Estimates, from a fitted model

Columns: ML-estimated highest Raman-active frequency [cm⁻¹]; ML-estimated thermal conductivity [W/(m K)]
Ba₀.₉Sr₀.₁Si₇N₁₀ 1152, 11.1
Mn₀.₈₇Co₀.₁₃O 451, 4.42
Ca₃K₂Ge₃Sb₂O₁₃ 821, 1.56
Eu₃La₂Ge₇ [No. 189] 230, 3.21
K₂LiGa₀.₉₉Cr₀.₀₁F₆ 558, 3.08
Ru₂Ga₁₀Sm [No. 63] 293, 8.8
GeGa4Se4S4 397, 1.47
MoBrO 645, 6.8
CoFeNaF₆ 604, 2.77
EuMg2As2 [P-3m1] 264, 4.74
Rb₂IrC₁.₈O₀.₂ 1854, 2.01
Rb2CaWBr8 241, 0.63
AgGeNO 918, 3.38
CoPSe₃ 496, 5.2
OClN 1601, 2.24
Y₀.₁Dy₁.₉O₃ 612, 6.1
AgTe4I6 175, 0.480
AlI₃O₉ 879, 1.58
Zn₂GeSe₄ 274, 2.66
SrSb₂F₁₂ [No. 1] 701, 1.34
Li₃Ba₂P₇O₂₁ 1260, 1.46
WCoCs₄N₈C₈F₃ 1963, 1.33
CuPSe₂O₇ 1094, 2.04
RbSi₈ 507, 14.6